formula  space group  system  theory  remark  result
amorphous Al59Si31Hf10 oxynitride with 46% N  -  -  ML-r²SCAN+rVV10  a learned potential made the glass  mass density ρm 3.90 g cm⁻³
Tl4TiSe4  P21/c  Tl vacancy  ML-HSE06  further charges may be stable  acceptor ionization energy (0/-) 0.18 eV
orthorhombic N₄PtSiB₆  Pmm2  -  ML-r2SCAN  -  room-temperature resistivity 15.1 μΩ·cm
Ti2Co2GaSb  I-42d  N on Sb's site  ML-HSE06  further charges may be stable  acceptor ionization energy (0/-) 0.69 eV